Surrogate-model predictions for possibly hypothetical materials

| Formula | Symmetry | Method | Estimated min. direct gap [eV] |
|---|---|---|---|
| LiSi₂O₃N | Pc | ML-HSE06 | 6.66 |
| Tl₂TeF₄ | P3₁ | ML-r2SCAN+rVV10 | 3.14 |
| CrVOCl₂ | P4₂/mmc | ML-HSE06 | 2.35 |
| SrAg₂GeS₄ | P3₁21 | ML-r2SCAN+rVV10 | 1.59 |
| LiAl(PO4)(OH) | P-1 | ML-HSE06 | 8.06 |
| BaMnAs₂O₈ | P-3 | ML-r2SCAN+U | 2.51 |
| VSnMo2F14 | Cmm2 | ML-r2SCAN+U | 1.34 |
| AgCd₂InSe₄ | I-42m | ML-HSE06 | 1.23 |
| C₁₀H₁₂CdN₁₀O₁₂ | P-1 | ML-HSE06 | 4.61 |
| CaZnB₂O₅ | C2 | ML-PBE0 | 6.83 |
| CaY₆Cu₂O₁₂ | P2₁/c | ML-r2SCAN | 1.45 |
| Ba₂Sc₄SeS₇ | P3 | ML-PBEsol | 1.24 |